{"formula": "Si3As2Sb", "sg": "C2/m", "xc": "ML-r2SCAN+rVV10, quasi-harmonic to first order", "r2SCAN-calculated average linear thermal expansivity at T = 300 K [ppm/°C]": 7}
{"formula": "tetragonal Tl₈BaSnTe₆", "sg": "I4/m, No. 87", "case": "(110) slab", "xc": "ML-r2SCAN+rVV10", "surface energy [J m⁻²]": 0.3}